Surrogate-model predictions for materials that may not exist (not first-principles results)

ML-HSE06 run on Rb2SiF6 (space group Fm-3m), point defect Vac_F (remark: further charges may be stable) finished: ε(0/-) − E_v = 8.2 eV
ML-r²SCAN, quasi-harmonic to first order run on Sc2SiO4Se (space group P-1) finished: r2SCAN-calculated average linear thermal expansivity at T = 300 K = 8 ppm/K
ML-r²SCAN+rVV10 run on PbSc2Te4 (space group R-3m) finished: static k value = 31
ML-HSE06 run on SrZn2InPS3 (space group Pca21) finished: estimated energy band gap = 2.4 eV
ML-r²SCAN+rVV10 with HSE06 band edges run on Cu2CdSnTe4 (space group I-4), point defect Cd_Cu, in the growth that favours it most (remark: further charges may be stable) finished: E_form (E_F at midgap) = 0.3 eV
an ML model of a dielectric-dependent hybrid + spin-orbit coupling run on β-Al0.75In0.5Ga0.75O3/β-Al1.5In0.25Ga0.25O3 on β-Al1.5In0.5O3(010) (remark: this method failed a lab check) finished: CBM of β-Al1.5In0.25Ga0.25O3 relative to β-Al0.75In0.5Ga0.75O3 = 1.0 eV
ML-r2SCAN run on Cu2ZnB2O6 (space group Cmc21) finished: orientation-averaged linear expansion coefficient α(300 K) = 7 ppm/K
ML-HSE06 run on Ta0.58Al0.26Si0.16O1.57N0.39 glass (remark: a learned potential made the glass) finished: estimated bandgap energy with band tails included = 3.7 eV
ML-r²SCAN and r²SCAN+rVV10 run on MgIn2Te2Se2 (space group P1) finished: static k value = 10
ML-RPBE run on CsHgSbSe3 (space group Cmc21), (310)-oriented surface finished: ΔE_H (RPBE) = 0.6 eV
ML-r2SCAN run on CsFe4Pt2 (space group P42/mnm), (310)-oriented surface finished: workfunction = 3.0 eV
ML-r²SCAN+rVV10 run on MgBe4CdS6 (space group I41/amd) finished: directionally averaged lattice thermal conductivity κ_l at 300 K for a monoisotopic composition (Peierls–Boltzmann equation, r2SCAN) = 11 W/mK